orthorhombic Ho3WB7 (holmium tungsten boride) in Cmcm | ML-DFT (r2SCAN) | real permittivity ε′ at 633 nm 7
tetragonal Zr-Ta-Nb-Al compound Zr2Ta2NbAl15 in I4mm | ML-DFT (r2SCAN) | total density of states (TDOS) at E_F 0.21 per eV per atom